ML-r2SCAN gives a-SiO₂/a-HfO₂ (oxide layer: 75% P + 25% Mg) (remark: a learned potential made the glass; this method failed a lab check; the HfO2 is largely crystalline) a threshold shift of -0.414 V.
ML-r2SCAN gives a-SiO₂/a-HfO₂ (oxide layer: 50% B + 50% Tc) (remark: a learned potential made the glass; this method failed a lab check; the HfO2 is largely crystalline) a threshold shift of -0.251 V.